| compound | space group | case | method | remark | result |
|---|---|---|---|---|---|
| 71.1SiO2·12.7B2O3·7.8P2O5·8.4ZnO glass | - | - | ML-r2SCAN with HSE06's shift | a learned potential made the glass; this method failed a lab check | estimated Tauc gap 6.76 eV |
| RbMg4MnGa2O11 | Cc | - | ML-DFT (r2SCAN) | - | mean electron mass 6.2 m_e |
| CsLuMgSe3(011) | Cmcm | - | ML-DFT (r2SCAN) | - | ionization energy 4.93 eV |
| TlBiS2 | R-3m | - | ML-r2SCAN and r2SCAN+rVV10 | - | static permittivity 92 |
| CaMnZn3O5 | C2/m | - | ML-DFT (r2SCAN) | - | shear modulus 53 GPa |
| CuSc2O4 | I41/amd | - | ML-DFT (r2SCAN) | - | energy of formation -2.86 eV/atom |
| AgBGeSe4 | I-4 | - | ML-r2SCAN+rVV10 | - | shear modulus 22.3 GPa |
| Nb5Fe4Sn5Mo4Au2 | P4/mmm | (100) surface | ML-DFT (r2SCAN) | - | work function 4.30 eV |
| HfSiS/monolayer WSe2 junction | - | - | ML-r2SCAN+rVV10 with HSE06 band edges | this method failed a lab check | electron barrier 1.27 eV |
| Zr2Ti3Ga | Fmmm | - | ML-DFT (r2SCAN) | - | energy of formation -0.20 eV/atom |
| Sc2HfIr4Al | R-3m | - | ML-DFT (r2SCAN) | - | shear modulus 67 GPa |
| cubic Li2S(111)/orthorhombic LaOS(201) heterojunction | - | - | ML-r2SCAN+rVV10 with HSE06 band edges | - | valence offset (film less substrate) -0.90 eV |
| BaSb6P8 | C2 | - | ML-DFT (r2SCAN) | - | estimated band gap 0.88 eV |
| half-Heusler NbFeSb(100) grown on cubic LaTe(100), coincidence cell 2 | - | - | ML-r2SCAN+rVV10 | this method failed a lab check | work of separation 1.90 J/m² |
| monolayer MoS2 on W(111) | - | - | ML-r2SCAN+rVV10 with HSE06 band edges | this method failed a lab check | electron barrier 0.72 eV |
| amorphous Si58Zr25B17 oxide | - | - | ML-r2SCAN with HSE06's shift | a learned potential made the glass; this method failed a lab check | estimated Tauc gap 5.91 eV |